{"formula": "a-Nb2O5-SiO2-Al2O3 (molar ratio 48.4:38.7:12.9)", "xc": "ML-r²SCAN+rVV10", "remark": "a learned potential made the glass", "density [g/cm³]": 3.58}
{"formula": "GaFe3Cu2O8", "sg": "R3", "xc": "ML-HSE06 hybrid DFT", "electronic permittivity": 5.38}
{"formula": "Ag3Ir4Ge4", "sg": "Immm", "xc": "ML-r2SCAN meta-GGA", "plasma frequency [eV]": 3.97}
{"formula": "single-layer BiOBr on an As (0001) electrode", "xc": "ML-r²SCAN+rVV10 with HSE06 band edges", "remark": "this method failed a lab check", "electron barrier [eV]": -0.14}
{"formula": "MgAu2SiTeS3", "sg": "Cm", "case": "(010) surface", "xc": "ML-RPBE", "adsorption energy of H by RPBE [eV]": 0.66}
{"formula": "Y3ScAg4Te8", "sg": "R3m", "xc": "ML-r²SCAN+rVV10", "bulk modulus [GPa]": 48.7}
{"formula": "a-Ga2O3-GeO2-WO3 (molar ratio 42.9:35.7:21.4)", "xc": "ML-r²SCAN+rVV10", "remark": "a learned potential made the glass", "Young's modulus [GPa]": 69}
{"formula": "Rh5AgSn2", "sg": "Cmmm", "xc": "ML-r2SCAN meta-GGA", "bulk modulus [GPa]": 196}
{"formula": "amorphous Sr46Al29Co25 oxide", "xc": "ML-r²SCAN with HSE06's shift", "remark": "a learned potential made the glass; this method failed a lab check", "predicted Tauc gap [eV]": 4.18}
{"formula": "ZrTa2N", "sg": "P4/nmm", "xc": "ML-PBEsol+SOC", "phonon-limited resistivity at 300 K [μΩ cm]": 33.8}
{"formula": "La3Zn2Sn2", "sg": "Cmce", "xc": "ML-r2SCAN meta-GGA", "plasma frequency [eV]": 1.93}
{"formula": "a-SiO2-GeO2-Al2O3 (molar ratio 56.2:39.6:4.2)", "xc": "ML-r²SCAN+rVV10", "remark": "a learned potential made the glass", "Young's modulus [GPa]": 58}
{"formula": "Y3HfSn2P4Ru10", "sg": "P4/mbm", "xc": "ML-r2SCAN meta-GGA", "plasma frequency [eV]": 2.77}
{"formula": "Fr2NpF6", "sg": "P4/mmm", "case": "temperature: 300 K", "xc": "ML-r2SCAN meta-GGA", "isotopically pure lattice thermal conductivity [W/(m K)]": 1.08}
{"formula": "Ga5Sn24As5", "sg": "F-43m", "xc": "ML-r2SCAN meta-GGA", "bulk modulus [GPa]": 45.3}
{"formula": "a-SiO2-TiO2 (molar ratio 71:29)", "xc": "ML-r²SCAN with HSE06's shift", "remark": "a learned potential made the glass; this method failed a lab check", "predicted Tauc gap [eV]": 4.85}